A fitted model's guesses for materials that may not exist:

Within ML-PBEsol, RbBa3Co3BW (P6/mmm) is found to have a bulk modulus B_0 of 25 GPa.